Neural-network predictions

At the ML-HSE06 level, LiSe [C2/m] shows an electronic dielectric constant of 5.34.
At the ML-r2SCAN level, Cu6ReMo2 [P6222] shows an E_form of 0.16 eV/atom.
At the ML-r2SCAN level, FeLaB metallic glass (atomic ratio Fe:La:B = 64:5:31) (remark: a learned potential made the glass) shows a ΔE_form of 0.00 eV/atom.
According to ML-r²SCAN+rVV10, a-Si–Hf–Y–O–N (18.4 at.% Si, 13.8 at.% Hf, 6.1 at.% Y, 38.3 at.% O and 23.5 at.% N) (remark: a learned potential made the glass) has a density of 5.83 g cm⁻³.
At the ML model of a dielectric-dependent hybrid with spin–orbit coupling level, the junction between β-AlxIn1−xGaO3 (x = 0.75) and β-(AlxGa1−x)2O3 (x = 0.625) on β-Ga2O3(001) (remark: this method failed a lab check) shows a valence-band offset (β-Al0.75In0.25GaO3 minus β-Al1.25Ga0.75O3) of 0.16 eV.
At the ML-r2SCAN level, Ru2Ta5Mo2Hg2B16 [R-3m] shows an estimated VBM–CBM gap of 0.00 eV.
According to ML-r²SCAN+rVV10, ordered In0.875Al0.125As [C2] has an estimated VBM–CBM gap of 0.45 eV.
According to ML-r²SCAN+rVV10, BaBi2CuS4(110) [Cmcm] has a work function Φ of 3.70 eV.